Learned estimates of DFT results for possibly hypothetical materials.

Calculations on an Er-on-Pd substitution in Pd3Nb2Se8 (Pbam) with ML-r²SCAN with HSE06 band edges (remark: further charges may be stable; 4f levels left out) yield a transition level above valence band (+1/0) of 0.79 eV.

With ML-DD-RSH-CAM, we obtain for O vacancy in Y2NiGe3O9 (Fmmm) (remark: further charges may be stable) a transition level above valence band (+1/0) of 1.86 eV.